# Machine-learning estimates for materials that may not exist (not calculations)

When the (Ga_Si + Si_Ga) defect complex in Ga5Si (P-1) (charge: 0) is calculated with ML-r2SCAN meta-GGA, the energy cost of swapping two nearby atoms is -0.04 eV.
When bilayer TiTeS is calculated with ML-r²SCAN+rVV10 (remark: this method failed a lab check), the work of separation W_sep is 0.319 J m-2.
We ran ML-HSE06 hybrid DFT on MgGe4O10 (P-6) and found that its estimated band gap is 4.29 eV.
When V as a dilute alloying solute in columbium (Nb) is calculated with ML-r2SCAN meta-GGA, the solution energy referenced to the solute's elemental chemical potential is 0.25 eV.
We ran ML-HSE06 hybrid DFT on N on S's site in ScInS3 (Cmc21) (remark: further charges may be stable) and found that its charge-state transition level (0/−1) referenced to the VBM is 0.31 eV.
We ran ML-r2SCAN meta-GGA on Li8Nb2AlInO12(1-10) surface (P1) and found that its E_surf is 1.02 J m-2.
When In7AlAs8(110) surface (F-43m) (from the bulk band edges) is calculated with ML-HSE06 hybrid DFT, the ionisation energy is 5.28 eV.
When the Ti4P3/Ge(110) interface is calculated with ML-r²SCAN with HSE06 band edges (remark: this method failed a lab check), the electron Schottky barrier is 0.54 eV.